Machine-learning estimates, not calculations

With estimated r²SCAN, we obtain for W interstitial migration in zinc blende ZnTe (q = 0) a migration barrier of 0.83 eV.